FeCaAgO2F2 in P4/nmm, tetragonal by ML-r2SCAN+U -> energy by which FM order is favored over the best competing order -215 meV per magnetic atom
PbNa3Cl5 in Pnma, orthorhombic by ML-r2SCAN+rVV10 -> Θ_D from the first moment of the phonon DOS 261 K